# Values estimated by a neural network for materials that may not exist

Crystal; Method; Remark; Result
Si(001)–Sc5Si3 interface, with interfacial Se; ML-r²SCAN with HSE06 band edges; this method failed a lab check; φBn 0.18 eV
La in Pt at 750 K; ML-r2SCAN meta-GGA; -; segregation free energy at grain boundaries (ΔF_seg) -1.37 eV